At the ML-DFT (r2SCAN) level, Ag2PbMg3O6 (C2/m) shows a valence-band hole effective mass of 1.7 m0.